{"formula": "LaNi3/CdZnTe2(110) interface", "xc": "ML-r2SCAN", "interfacial energy σ [J m-2]": -0.81}
{"formula": "RuSb/c-BN(001) interface", "xc": "ML-r2SCAN", "interfacial energy σ [J m-2]": 4.78}